We used a machine-learned model to estimate what the named method would give for every value below; these are not calculations or measurements. Some random noise has been added.

We report the ML-predicted DFT-r2SCAN relaxed film-substrate work of separation for Pd(001) on W-terminated W2B(001) (CuAl2 type) with Cl at an areal density of 3.2 nm^-2 where the two meet (remark: not checked against measurements) as about 2.4 J m-2.
When Ba(110) in contact with Ni2Si(100) (Co2Si type) across an interface containing a sheet density of 7.7e14 S atoms per cm² (remark: this method has passed no lab check, and failed one on pairs that react) is treated with ML-predicted r²SCAN+rVV10, the work of separation is about 0.85 J m-2.
For Rh(111) in contact with PtSi(011) (MnP type) across an interface containing 5.1 atoms/nm² of N (remark: this method has passed no lab check, and failed one on pairs that react), ML-predicted r²SCAN+rVV10 gives the relaxed adhesion energy (work per area to split the interface, minimized over which surface keeps the impurity) as 2.4 J m-2.
Note on the Sb(0001)/KCl(001) (rock salt type) interface after the addition of 5.1 atoms of Al per square nanometre (remark: not checked against measurements): work of separation (relaxed separated slabs minus the joined interface, per unit area, with the impurity on its preferred side) with ML-predicted DFT-r2SCAN is 0.1 J m-2.
The relaxed interfacial work of separation that ML-predicted r²SCAN+rVV10 assigns to the TiN(001)/MgO(110) (rock salt type) interface after the addition of 6.7 atoms of Si per square nanometre (remark: this method failed a lab check: a work of adhesion's change between two substrates) is 1.3 J m-2.
Within the ML-predicted r²SCAN+rVV10 approximation, the relaxed film-substrate work of separation for the Ru(0001)-on-B-terminated ZrB2(0001) (aluminium diboride type) interface carrying 12.8 atoms/nm² of O (remark: this method has passed no lab check, and failed one on pairs that react) takes the value about 1.5 J m-2.
We consider an overlayer of Li(110) on TaN-terminated Ta2N(-12-11) (ε-Fe2N type) with 9.8e14 Si atoms per square centimetre at the buried interface (remark: not checked against measurements), for which the ML-predicted DFT-r2SCAN separation energy per unit area (after relaxation, impurity kept on the side that minimizes the energy) is 2.15 J m-2.
Note that the ML-predicted r²SCAN+rVV10 relaxed separation work (lower of the values for leaving the impurity on the film or on the substrate) for the In(101)/TiO2-terminated SrTiO3(001) (cubic perovskite type) junction incorporating N at 0.62 monolayer coverage (remark: this method failed a lab check: a work of adhesion's change between two substrates) is 1.05 J m-2.
